Calculated results with some random noise added

monoclinic HfO2, W on Hf's site next to a vacancy of O by approximate HSE06 -> ε(+1/0) above the valence band maximum 3.91 eV